Surrogate-model predictions for real and hypothetical materials (not first-principles results).

ML-r2SCAN+U+rVV10 run on Cs2Rb4Na3Sc3Cl18 (space group P-1) finished: E_f = -2.34 eV atom⁻¹
ML-DD-RSH-CAM run on orthorhombic CuF5Ni (space group Immm, orthorhombic), V_{F} (remark: further charges may be stable) finished: acceptor ionization energy (0/−1) = 4.22 eV
ML-r2SCAN+rVV10 run on NiW2Se4Cl2 (space group P-3m1) finished: bulk elastic modulus = 44.5 GPa
ML-r2SCAN run on IrIn3 (space group Pnma), In and Ir on each other's sites, charge: 0 finished: formation energy of a close antisite pair = 2.50 eV
ML-r2SCAN+rVV10 with HSE06 band edges run on 1L-MoSe2 on a W(110) electrode (remark: this method failed a lab check) finished: φBn = 0.80 eV
ML-r2SCAN run on cubic LaMgZn2 (space group Fm-3m, cubic) finished: shear modulus of elasticity = 30.9 GPa
ML-r2SCAN+U run on FeGa(PO4)2 (space group C2), neutral O vacancy, O-rich finished: defect formation enthalpy ΔHf = 4.10 eV
ML-HSE06+SOC run on interface of In0.1875Al0.125Ga0.6875P with Al0.8125In0.1875As on a (001) InP substrate (remark: this method failed a lab check) finished: barrier height for holes going from the first layer to the second layer = 0.17 eV
ML-r2SCAN run on cubic Fr3H6Mn (space group Fm-3m, cubic) finished: shear modulus of elasticity = 7.4 GPa
ML-r2SCAN+rVV10 with HSE06 band edges run on I4/mcm Ta2Si(112) on Pmc21 AlGaN2(110) [wurtzite (10-10)], fit 2 (remark: this method failed a lab check) finished: φBn = 1.59 eV
ML-r2SCAN run on tetragonal Cu2Ga10Sc5U3 (space group P-4m2, tetragonal) finished: ωp = 2.17 eV
ML-r2SCAN run on Al (space group Fm-3m), dilute Ga solute finished: solution energy referenced to the solute's elemental chemical potential = 0.30 eV